Hf2NbFe3 (R-3m) by ML-r2SCAN meta-GGA -> bulk modulus K 147 GPa
ScZn8 (I4/mmm) by ML-r2SCAN meta-GGA -> formation energy -0.1 eV atom⁻¹
Pt3Sn2Sb2 (C2/m) by ML-r2SCAN meta-GGA -> shear elastic modulus 34 GPa
amorphous Se-S-As-Ga (22 at.% S, 16 at.% As and 16 at.% Ga, balance Se) by ML-r2SCAN+D3 (remark: a learned potential made the glass) -> energy of formation -0.2 eV atom⁻¹
Si channel with a Ti0.5Sc0.5O0.7N0.7 dielectric by ML-r2SCAN with hybrid band edges (remark: a learned potential made the glass; this method failed a lab check) -> conduction-band offset (Ti0.5Sc0.5O0.7N0.7 minus Si) 0.2 eV
La2Ni4CuHf4 (C2/m) by ML-r2SCAN meta-GGA -> shear elastic modulus 32 GPa
TmAl2S4 (P4/nnc), neutral S monovacancy, sulfur chemical potential at its upper limit by ML-r2SCANh -> defect formation enthalpy ΔH_f 3.9 eV
zinc-blende iron monocarbide by ML-r2SCAN+rVV10 -> formation energy 0.3 eV atom⁻¹
1L-InSe contacted by Ir(111) by ML-r2SCAN+rVV10 -> work per unit area to rigidly separate the interface 0.9 J m⁻²
ZrNiRhSi2 (I-4m2), (100) facet by ML-r2SCAN meta-GGA -> work function Φ 4.5 eV
BaSrZrRhO6 (R-3m) by ML-r2SCAN meta-GGA -> formation energy -2.7 eV atom⁻¹
amorphous Sn19Ga81 by ML-r2SCAN+rVV10 (remark: a learned potential made the glass) -> density 6.0 g/cm³
Ba24MnMo7O48 (P1) by ML-r2SCAN meta-GGA -> bulk modulus K 84 GPa
γ-nickel, Sn at infinite dilution by ML-r2SCAN meta-GGA -> solution energy relative to the elemental solute 0.1 eV
Ag2CdSiTeSe3 (Cm), Se vacancy by ML-DD-RSH-CAM (remark: further charges may be stable) -> ε(0/−1) − E_v 1.2 eV
Ba4Ir (Cmmm), (111) facet by an ML model of the study of adsorption in HSE06 (starting from r2SCAN+rVV10's structures) -> energy of adsorption of CO from the Heyd–Scuseria–Ernzerhof (HSE06) functional -1.6 eV
Tl2Ag6S3O3 (P-31m) by ML-r2SCAN meta-GGA -> bulk modulus K 65 GPa
Bi3ScO6 (R-3) by ML-r2SCAN meta-GGA -> average lattice thermal conductivity κ_L at 300 K without isotope scattering (Boltzmann transport equation, r2SCAN) 2.0 W/m-K
In0.125Ga0.875As0.4375P0.5625/AlAs1−xSbx (x = 0.125) heterojunction on Ge(110) by ML-HSE06 with spin–orbit coupling (remark: this method failed a lab check) -> valence-band offset (In0.125Ga0.875As0.4375P0.5625 minus AlAs0.875Sb0.125) 0.0 eV
MgW2MoN6 (R3m), C atom occupying a N lattice site by ML-r2SCAN with HSE06 band edges (remark: further charges may be stable) -> ε(0/−1) − E_v 0.1 eV
amorphous TaSiAlON (18.9 at.% Ta, 9.5 at.% Si, 6.7 at.% Al, 42.2 at.% O and 22.7 at.% N) by ML-r2SCAN meta-GGA (remark: a learned potential made the glass) -> estimated electronic band gap taking tail states into account 2.5 eV
amorphous MgSiYON (19.6 at.% Mg, 16.1 at.% Si, 7.8 at.% Y, 42.4 at.% O and 14.1 at.% N) by ML-r2SCAN meta-GGA (remark: a learned potential made the glass) -> energy of formation -2.6 eV atom⁻¹
SiO2/HfO2 (amorphous, oxide dipole layer with Ce/Nb = 50/50) by ML-r2SCAN meta-GGA (remark: a learned potential made the glass; this method failed a lab check; the HfO2 is largely crystalline) -> V_t shift -0.44 V
tungsten trioxide (Pbcm), Nb atom occupying a W lattice site by an ML model of the study of a defect (r2SCAN, against HSE06's band edges) (remark: further charges may be stable) -> ΔH_f of the defect at E_F = E_VBM + E_g/2 in its most favorable growth limit 1.4 eV
tetragonal MoO2(101)/Rh2O3(100) by ML-r2SCAN+rVV10 with HSE06 band edges (remark: this method failed a lab check) -> electron Schottky barrier 0.9 eV
Ta11W5 (Pm) by ML-r2SCAN meta-GGA -> formation energy 0.0 eV atom⁻¹
NbPt2 on BeTe(110) by ML-r2SCAN meta-GGA -> interface energy per unit area 1.2 J m⁻²
In (I4/mmm), dilute Bi solute by ML-r2SCAN meta-GGA -> solution energy relative to the elemental solute 0.4 eV
SbCuTe (P3m1) by ML-r2SCAN+rVV10 -> Drude plasma energy ħΩ_p 5.9 eV
SrCuO2 (P63mc) by ML-HSE06 hybrid DFT -> estimated energy gap 2.3 eV
LuRh2(110)/BaSiO3(001) by ML-r2SCAN+rVV10 with HSE06 band edges (remark: this method failed a lab check) -> electron Schottky barrier 1.5 eV
Y2AuIn3 (P3m1) by ML-r2SCAN meta-GGA -> bulk modulus K 73 GPa